Machine-learning estimates, not calculations

| Formula | Theory | Remark | Work of separation [J/m²] |
|---|---|---|---|
| zirconium silicate (100)/ruthenium aluminide (110) interface | ML-predicted r²SCAN+rVV10 | this method failed a lab check: a work of adhesion's change between two substrates | 1.08 |
| Fm-3m dirhodium phosphide (111) grown on F-43m zinc selenide (110) | ML-predicted r²SCAN+rVV10 | this method failed a lab check: work of separation | 0.93 |
| beryllium oxide (10−10)/nickel monoaluminide (110) interface | ML-predicted r²SCAN+rVV10 | this method failed a lab check: a work of adhesion's change between two substrates | 0.74 |
| P6/mmm yttrium disilicide (11-20) grown on I4/mmm Ba2ZrS4(110) | ML-predicted r²SCAN+rVV10 | this method failed a lab check: work of separation | 0.71 |
| B-terminated ditantalum boride (001)/calcium(111) interface | ML-predicted r²SCAN+rVV10 | this method has passed no lab check, and failed one on pairs that react | 2.46 |
| Fm-3m Co2FeAl(110) grown on P42/n Hf3Ge(110) | ML-predicted r²SCAN+rVV10 | - | 4.09 |
| Fm-3m La(110) on P6/mmm CoSn(20-21) | ML-predicted r²SCAN+rVV10 | - | 2.67 |
| R-3 Y6WO12(01-12) grown on Cmce potassium peroxide (110) | ML-predicted r²SCAN+rVV10 | - | 1.16 |
| P-3m1 SrMg2Sb2(0001) grown on Fd-3m germanium(110) | ML-predicted r²SCAN+rVV10 | - | 0.92 |
| I4/mmm HfH2(112) on P3121 GaPO4(0001) | ML-predicted r²SCAN+rVV10 | this method failed a lab check: work of separation | 2.9 |
| R-3c ferric oxide (0001) grown on R-3m bismuth telluride (0001) | ML-predicted r²SCAN+rVV10 | - | 0.43 |
| Fm-3m HoTe(100) on Fm-3m NaI(100) | ML-predicted r²SCAN+rVV10 | this method failed a lab check: work of separation | 0.55 |
| P21212 Pd7Se4(010) grown on Cmcm SrSn(010) | ML-predicted r²SCAN+rVV10 | - | 1.87 |
| Pnma CaTiO3(001) on Pna21 ZnGeN2(010) | ML-predicted r²SCAN+rVV10 | - | 1.51 |
| Fm-3m Au(111) on Pnnm FeAs2(010) | ML-predicted r²SCAN+rVV10 | this method failed a lab check: work of separation | 1.75 |
| Pbam calcium orthostannate (010) grown on Fm-3m potassium hexachloropalladate(IV) (111) | ML-predicted r²SCAN+rVV10 | - | 0.83 |
| Pnnm CrB4(101) on Fd-3m NdPt2(100) | ML-predicted r²SCAN+rVV10 | - | 3.54 |
| Im-3m tantalum(110) grown on P3221 CaIr2P2(10-10) | ML-predicted r²SCAN+rVV10 | this method failed a lab check: work of separation | 2.66 |
| P63/mcm Sc5Si3(0001) grown on Fm-3m palladium(110) | ML-predicted r²SCAN+rVV10 | - | 5.1 |
| Fm-3m lithium iodide (111) grown on P-6m2 gallium selenide (0001) | ML-predicted r²SCAN+rVV10 | - | 0.2 |
| P-3m1 MgAl2C2(0001) on R-3m Sr2NBr(0001) | ML-predicted r²SCAN+rVV10 | - | 0.28 |
| Pnnm copper diselenide (010) grown on I-42d silver gallium telluride (110) | ML-predicted r²SCAN+rVV10 | this method failed a lab check: work of separation | 0.27 |
| P4/mbm V3B2(100) grown on I4/mcm cobalt distannide (101) | ML-predicted r²SCAN+rVV10 | - | 3.18 |
| I41/a CaMoO4(101) on R-3m CaUO4(01-12) | ML-predicted r²SCAN+rVV10 | - | 0.7 |
| P4/mmm TiAl(001) on Pm-3m KMgF3(100) | ML-predicted r²SCAN+rVV10 | this method failed a lab check: work of separation | 1.38 |
| C2/m tantalum ditelluride (20-1) grown on Fm-3m iridium(110) | ML-predicted r²SCAN+rVV10 | - | 1.82 |
| Fm-3m lead selenide (100) grown on R-3m potassium lanthanum sulfide (10-14) | ML-predicted r²SCAN+rVV10 | - | 0.81 |
| Pm-3m VTc(110) grown on Pm-3m thallium chloride (100) | ML-predicted r²SCAN+rVV10 | this method failed a lab check: work of separation | 0.6 |
| Cmcm ScGe(001) on Pnnm CrB4(101) | ML-predicted r²SCAN+rVV10 | - | 2.48 |
| P6/mmm yttrium disilicide (10-10) grown on C2/m arsenic telluride (100) | ML-predicted r²SCAN+rVV10 | this method failed a lab check: work of separation | 0.41 |
| Fd-3m YRh2(111) grown on R-3m boron subarsenide (0001) | ML-predicted r²SCAN+rVV10 | this method failed a lab check: work of separation | 3.62 |
| P6/mmm hafnium diboride (0001) grown on Cmcm scandium monosilicide (111) | ML-predicted r²SCAN+rVV10 | - | 3.74 |